Properties predicted by machine learning for possibly hypothetical materials (not first-principles results)

C7H7LiO4 (P21/c), N on O's site; ML-r²SCAN+rVV10 with HSE06 band edges (remark: further charges may be stable); transition level above valence band (0/-1) 2.05 eV
amorphous Hf43Zr25Si16Ge16 oxide; ML-r²SCAN+rVV10 (remark: a learned potential made the glass); formation energy -3.26 eV/atom
Sn2ZnAu2 (P21/m, No. 11), (105) facet; ML-RPBE; adsorption energy of HCOO by RPBE -0.87 eV
cubic ScNi2(100) on an orthorhombic Sb2Te3(100) substrate; ML-r²SCAN+rVV10 with HSE06 band edges (remark: this method failed a lab check); electron barrier 0.21 eV
hexagonal WS2(0001)/cubic ZnS(100) interface, lattice match 2; ML-r²SCAN+rVV10 (remark: this method failed a lab check); work of separation 0.33 J/m²
V2SrO6 (C222, No. 21), strontium monovacancy, at the defect's most favorable μ limit; ML-r²SCAN with HSE06 band edges (remark: further charges may be stable); formation energy with Fermi level in mid gap 2.83 eV
CuRbTe3 (P-1, No. 2); ML-r²SCAN+rVV10; energy of formation -0.43 eV per atom
La2Y3Cu3Rh4Au2 (C2/m); ML-r²SCAN+rVV10; shear modulus 31.8 GPa
Mn2La2CaO7 (I4mm, No. 107); ML-r²SCAN+U; predicted band gap 0.00 eV
Re3Au on amorphous Al2O3; ML-DFT (r2SCAN) (remark: a learned potential made the glass; this method failed a lab check); effective work function 4.55 eV
Sr11Sn4 (P42/mnm); ML-DFT (r2SCAN); predicted band gap 0.00 eV
ZrLiSbS4 (Imma, No. 74); ML-r²SCAN+rVV10; shear modulus 22.1 GPa
ordered In0.25Ga0.5Al0.25As (Pmn21, No. 31), hydrogen interstitial; an ML model of the study of a defect (r²SCAN+rVV10, against HSE06's band edges) (remark: further charges may be stable); defect's formation energy in mid-gap, under the growth that favours it 2.01 eV
Sr2OCN2 (R-3m, No. 166), promethium-for-strontium substitution; ML-r²SCAN with HSE06 band edges (remark: further charges may be stable; 4f levels left out); transition level above valence band (+1/0) 4.32 eV
BiPd9Mn2 (P4/mmm, No. 123); ML-DFT (r2SCAN); predicted band gap 0.00 eV
O impurity in Ru at T = 600 K; ML-DFT (r2SCAN); free energy of segregation to grain boundaries -1.46 eV